Machine-learning estimates, not calculations

ML-predicted r²SCAN+rVV10 run on rhombohedral GaF3 (10-14) grown on cubic CsBr (110) finished: work of separation = 0.43 J/m²
ML-predicted r²SCAN+rVV10 run on P63/mmc WS2(0001) on Fd-3m Si(110) finished: work of separation = 0.3 J/m²